Crystal & Symmetry & Method & Predicted least direct gap with spin-orbit coupling [eV] \\
\hline
In$_{6}$Ga$_{2}$Sb$_{9}$As & Amm2 & ML-GW (G₀W₀@r2SCAN) & 0.49 \\
KBe$_{4}$AlAsP$_{3}$ & Imm2 & ML-r2SCAN+rVV10 & 1.34 \\
Bi3GaO6 & Pmm2 & ML-GW (G₀W₀@r2SCAN) & 3.36 \\
B$_{16}$H$_{19}$N$_{2}$Sb & P$\bar{1}$ & ML-HSE & 3.64 \\